Approximate values from a learned model for real and hypothetical materials.

ML-hybrid DFT (HSE06) predicts that Ba5O4S (I4/mmm) has an electronic permittivity of 3.9.
ML-DFT (r2SCAN) gives Mg3CdSe4 (Pmn21) an electronic permittivity by r2SCAN of 4.6.
ML-DFT (r2SCAN) gives Ca2SnS3 (P-3m1) an electronic permittivity by r2SCAN of 6.8.
ML-hybrid DFT (HSE06) predicts that FrMnPdO4 (Imma) has an electronic permittivity of 4.8.
ML-HSEsol predicts that RbAgSb4P2S20 (P1) has an electronic permittivity of 5.7.
ML-hybrid DFT (HSE06) gives CsAgS (P4/nmm) an electronic permittivity of 4.6.
ML-r²SCAN+U and HSE06 gives ZrFe4Rh3F24 (P-1) an electronic permittivity of 2.9.
ML-DFT (r2SCAN) gives NaPO3 (P-1) an electronic permittivity by r2SCAN of 2.3.
ML-DFT (r2SCAN) gives CsPO2 (P3121) an electronic permittivity by r2SCAN of 2.7.
ML-DFT (r2SCAN) predicts that Ga4Ge3SiSe4 (R-3m) has an electronic permittivity by r2SCAN of 9.
ML-DFT (PBEsol) predicts that HoCuSiO4 (Cmc21) has an electronic permittivity of 4.2.
ML-DFT (r2SCAN) gives Cs2HfO3 (Cmc21) an electronic permittivity of 3.1.
ML-r²SCANh predicts that BeMgSi2As3P (P1) has an electronic permittivity of 9.
ML-DFT (r2SCAN) gives AcLa2AlO6 (Fmm2) an electronic permittivity of 4.4.
ML-DFT (r2SCAN) predicts that Ba2Cu2O5 (P21/m) has an electronic permittivity by r2SCAN of 5.3.
ML-r²SCAN+U and HSE06 predicts that KMnGe2O6 (C2/c) has an electronic permittivity of 3.5.